crystal; symmetry; theory; Fröhlich α (electrons)
Ca2MgWN4; Pmn2_1, orthorhombic; ML-r²SCAN; 2.10